cubic SrAuAs (P213), interchange of one Au atom and one As atom, charge: 0 by ML-r2SCAN → formation energy of a close antisite pair 1.63 eV
tetragonal LaYGa2O6 (I-4), interchange of one Y atom and one La atom, charge: 0 by ML-r2SCAN → formation energy of a close antisite pair 0.12 eV
Fe5Ni (P4/mmm), Ni and Fe on each other's sites, charge: 0 by ML-r2SCAN → formation energy of a close antisite pair -0.18 eV
tetragonal Ag3GeS4 (I-42m), interchange of one Ag atom and one Ge atom, charge: 0 by ML-r2SCAN+rVV10 → formation energy of a close antisite pair 1.58 eV
orthorhombic Sc6SnC4 (Cmcm), interchange of one Sn atom and one Sc atom, charge: 0 by ML-r2SCAN → formation energy of a close antisite pair 3.84 eV
tetragonal BaMnF4 (I4/mcm), interchange of one Mn atom and one Ba atom, charge: 0 by ML-r2SCAN+U → formation energy of a close antisite pair 1.53 eV
Y2Ru2O7 pyrochlore, interchange of one Y atom and one Ru atom, charge: 0 by ML-r2SCAN → formation energy of a close antisite pair 2.93 eV
LuRhGe (Pnma), Rh and Ge on each other's sites, charge: 0 by ML-r2SCAN → formation energy of a close antisite pair 2.27 eV
Fe3Al13 (R3c), Fe and Al on each other's sites, charge: 0 by ML-r2SCAN → formation energy of a close antisite pair 0.62 eV
rhombohedral Y3Fe4Ge12 (R-3m), interchange of one Fe atom and one Ge atom, charge: 0 by ML-r2SCAN → formation energy of a close antisite pair 1.69 eV
HGaO2 (R-3m), H and Ga on each other's sites, charge: 0 by ML-r2SCAN → formation energy of a close antisite pair 4.01 eV
monoclinic Pt2Cu5 (C2/m), interchange of one Cu atom and one Pt atom, charge: 0 by ML-r2SCAN → formation energy of a close antisite pair -0.02 eV
orthorhombic ordered Sr0.25Ca0.75RhO3 (Pmm2), interchange of one Ca atom and one Rh atom, charge: 0 by ML-r2SCAN → formation energy of a close antisite pair 2.33 eV
InGaN2 (I-42d), Ga and In on each other's sites, charge: 0 by ML-r2SCAN → formation energy of a close antisite pair 0.27 eV
cubic HfGa3N4 (Pm-3m), interchange of one Hf atom and one Ga atom, charge: 0 by ML-r2SCAN → formation energy of a close antisite pair -0.81 eV
wurtz-stannite Cu2CdSiSe4, interchange of one Cu atom and one Cd atom, charge: 0 by ML-r2SCAN → formation energy of a close antisite pair 0.30 eV